Predictions of a model fitted to DFT for real and hypothetical materials (not simulated directly):

ML-r²SCAN with HSE06's shift run on amorphous silicon calcium oxynitride (Ca/(Si+Ca) = 0.03, N/(N+O) = 0.28) (remark: a learned potential made the glass; this method failed a lab check) finished: estimated band gap energy by the Tauc method = 5.53 eV
ML-r²SCAN+rVV10 run on C6H4N6 [#14] finished: average electron effective mass = 5.7 m_e
ML-r²SCAN+rVV10 with HSE06 band edges run on cubic GaN(110)/La3TaO7(001) heterointerface finished: valence band offset ΔE_v (positive if lower in La3TaO7) = 0.84 eV
ML-r²SCAN run on BiAlB2O6 [#167], (11-20) surface plane finished: VBM depth below vacuum = 6.86 eV
ML-r²SCAN run on BiCe2O2 [#139] finished: E_form = -2.90 eV atom⁻¹
ML-r²SCAN run on Ba3As2H2O5 [#71], 300 K finished: isotopically pure lattice thermal conductivity = 1.55 W m⁻¹ K⁻¹
ML-r²SCAN run on Fe3AsH [#221], (221) surface plane finished: E_vac − E_F = 4.41 eV
ML-r²SCAN run on GaN(10-10)–AuGa interface finished: specific interface energy γ_i = 1.16 J/m2
ML-HSE06 run on RaNaAs [#194] finished: estimated bandgap energy = 1.24 eV
ML-r²SCAN+U run on FeLuO3 [#167], (11-20) surface plane, from the bulk band edges finished: VBM depth below vacuum = 6.50 eV
ML-r²SCAN run on Ga3Pd2Rh [#123], (111) surface plane finished: surface energy per unit area = 1.13 J/m2
ML-r²SCAN run on Sr2B10O17 [P-1] (remark: without LO-TO splitting) finished: maximum zone-center phonon frequency (no LO-TO splitting) = 1554 1/cm
ML-r²SCAN run on Cu4MoO5 [P21] finished: modulus of rigidity = 17.3 GPa
ML-r²SCAN with HSE06 band edges run on Si(001)–VH2 interface (remark: this method failed a lab check) finished: electron Schottky barrier = 0.39 eV
ML-r²SCAN run on Cd5Mg7O12 [#164] finished: optical dielectric constant calculated with r2SCAN = 4.08
ML-r²SCAN+rVV10 run on Au16Pb14RhBi8Ba7 [#186], (10-11) surface plane finished: E_vac − E_F = 3.81 eV